Please note that all values here are machine-learned estimates of the indicated method's results, not actual calculations or measurements. Some random noise has been added.

Note on a pair of adjacent defects in Si comprising a substitutional Zr atom and one Li atom in an interstitial position: binding energy (energy released when two neutral defects form a neutral pair) with ML-estimated HSE06 is 0.6 eV.
When a dopant-vacancy complex of composition B2V in Si (Fd-3m) with an interstitial S atom attached is treated with ML-estimated HSE06, the neutral-interstitial binding energy is 5.7 eV.
ML-estimated r2SCAN segregation energy (energy change on moving the dopant from inside the semiconductor to its most stable interface site) for Sb substituting for Si at the junction of EuSi2 and SiGe(001) (remark: an idealized interface): -1.1 eV.
This section concerns the N-on-P substitution next to one Sn atom in place of a host Ga atom in GaP, whose association energy (energy released on pairing, with all species neutral) in ML-estimated HSE06 is about 0.8 eV.
Method: ML-estimated HSE06; property: incremental interstitial binding energy; structure: silicon containing one Co atom in an interstitial position attached to a dopant-vacancy complex of composition Sn3V (remark: all defects neutral); value: about 2.0 eV.
System: Cd substituting for In and the V_In defect on neighbouring sites in bixbyite In2O3 (remark: all defects neutral); functional: ML-estimated HSE06; pair binding energy: 0.1 eV.
Within the ML-estimated HSE06 approximation, the defect-defect binding energy for substitutional Bi on the Mo site with a single S adatom as its nearest neighbour in monolayer MoTe2 (remark: all defects neutral) takes the value 1.2 eV.
[ML-estimated HSE06] The interstitial-to-cluster binding energy for the dopant-decorated vacancy AsV in Si with the Zr interstitial attached (remark: all defects neutral) is about 2.83 eV.
For substitutional Co on the Ge site adjacent to a single La atom replacing Si in SiGe (remark: all defects neutral), ML-estimated HSE06 gives the defect-defect binding energy as about 1.83 eV.
In the ML-estimated r2SCAN+rVV10 description of an overlayer of TiN(001) on MnP-type PtSi(011) with 1.1e15 Ti atoms per square centimetre at the buried interface (remark: this method has passed no lab check, and failed one on pairs that react), the relaxed work of adhesion is 3.49 J/m².
Note on rutile GeO2 with an extra Cu atom between lattice sites sitting right next to the Mg_Ge substitutional defect: neutral binding energy (referenced to the two isolated neutral defects, positive if pairing is favoured) with ML-estimated HSE06 is about 4.7 eV.
